ML-r²SCAN+rVV10 gives rhombohedral Ba₂Y(0001) surface (space group No. 166) a γ_surf of 0.38 J/m².
ML-r2SCAN meta-GGA gives cubic Ta₂MoIr(211) surface (space group No. 225) a γ_surf of 2.91 J/m².
ML-r2SCAN meta-GGA gives orthorhombic Hf₂BN(111) surface (space group No. 63) a γ_surf of 2.02 J/m².
ML-r²SCAN+rVV10 gives the (1-10) surface of Tb4ZrSn15S38 (space group P-1) a γ_surf of 0.47 J/m².
ML-r2SCAN meta-GGA gives the (10-11) surface of Mo2SiO5 (space group R32) a γ_surf of 1.46 J/m².
ML-r2SCAN meta-GGA gives hexagonal HfRe₃CrIr₃(112̄0) surface (space group No. 187) a γ_surf of 2.78 J/m².
ML-r²SCAN+U predicts that tetragonal BaMn₃MoH₆F₇(110) surface (space group No. 102) has a γ_surf of 0.50 J/m².
ML-r2SCAN meta-GGA gives trigonal RbErBeCl₆(112̄0) surface (space group No. 143) a γ_surf of 0.14 J/m².
ML-r2SCAN meta-GGA predicts that monoclinic Lu₆Y₄Te₁₅(001) surface (space group No. 12) has a γ_surf of 0.33 J/m².
ML-r2SCAN meta-GGA predicts that rhombohedral TmSc(BO₃)₂(101̄4) surface (space group No. 148) has a γ_surf of 0.99 J/m².
ML-r2SCAN meta-GGA gives tetragonal Fe₂CoInN(101) surface (space group No. 123) a γ_surf of 1.44 J/m².
ML-r2SCAN meta-GGA gives monoclinic BeSnSbP(010) surface (space group No. 9) a γ_surf of 0.77 J/m².
ML-r2SCAN meta-GGA gives the (010) surface of PdAu2Zn8 (space group Imm2) a γ_surf of 0.98 J/m².
ML-r2SCAN meta-GGA gives rhombohedral Ba₂Ir₃O₈(123̄2) surface (space group No. 166) a γ_surf of 0.90 J/m².
ML-DFT (PBEsol) gives monoclinic ordered Ba₀.₂₅Ca₀.₇₅TiN₂(010) surface (space group No. 8) a γ_surf of 1.44 J/m².
ML-r²SCAN+D4 predicts that rhombohedral Nb₉InSb₄Te₁₀(101̄7) surface (space group No. 166) has a γ_surf of 0.59 J/m².
ML-r2SCAN meta-GGA gives monoclinic Zr₂TiSi(101̄) surface (space group No. 11) a γ_surf of 1.80 J/m².
ML-r2SCAN meta-GGA predicts that the (211) surface of K2ZnSnTe4 (space group I-42m) has a γ_surf of 0.28 J/m².
ML-r2SCAN meta-GGA gives orthorhombic Ti₂MnSi₆(311) surface (space group No. 21) a γ_surf of 1.78 J/m².
ML-r2SCAN meta-GGA gives rhombohedral PbNb₂O₆(011̄1) surface (space group No. 160) a γ_surf of 0.81 J/m².
ML-r2SCAN meta-GGA gives monoclinic Pd₁₃Te₂(201̄) surface (space group No. 12) a γ_surf of 1.20 J/m².
ML-r2SCAN meta-GGA predicts that monoclinic Y₂Si₄CN₆(101̄) surface (space group No. 14) has a γ_surf of 2.01 J/m².
ML-r2SCAN meta-GGA gives orthorhombic Zr₈TaNb₇P₇N(001) surface (space group No. 25) a γ_surf of 2.10 J/m².
ML-DFT (PBEsol) gives the (20-21) surface of LuIr3Al2 (space group P6/mmm) a γ_surf of 2.03 J/m².